tetraphosphorus nonaoxide (P2_1/m) by ML-r2SCAN, quasi-harmonic to first order -> mean linear thermal expansion at 300 K by r2SCAN 14.1 10⁻⁶/K